Rough figures, taken from calculations and perturbed at random.

Q: What is the approximate HSE band offset shift (Si0.75Ge0.25 − Si) for an interstitial oxygen impurity at the film-substrate interface of Si0.75Ge0.25 on Si(110) (1.19 × 10¹⁴ atoms per square centimeter) (remark: the alloy is an ordered stand-in)? A: about 0.0 eV.
In the case of the Si0.5Ge0.5/Si(111) heterostructure with an interfacial Ge or Si atom replaced by C (0.65 × 10¹⁴ atoms per square centimeter) (remark: the alloy is an ordered stand-in), the band offset shift (Si0.5Ge0.5 − Si) from approximate r²SCAN is 0.0 eV.
Going by approximate r²SCAN, the change in the band discontinuities ΔEv and ΔEc (In0.25Ga0.75N minus GaN) for the Sc-for-Ga or Sc-for-In substitution at the heterointerface of In0.25Ga0.75N on (0001)-oriented GaN (0.95 × 10¹⁴ atoms per square centimeter) (remark: a nearly equal site gives another shift) should be about 0.03 eV.
Based on approximate HSE, the change in the band discontinuities ΔEv and ΔEc (In0.5Al0.5As minus In0.5Ga0.5As) for Sc substituting for Al, Ga or In at the In0.5Al0.5As/In0.5Ga0.5As(001) interface (1.44 × 10¹⁴ atoms per square centimeter) is estimated at 0.01 eV.
[approximate HSE] The band offset shift (GaAs − Ge) for the GaAs/Ge(001) heterojunction with Se replacing an interfacial Ge atom (1.55 × 10¹⁴ atoms per square centimeter) is 0.4 eV.
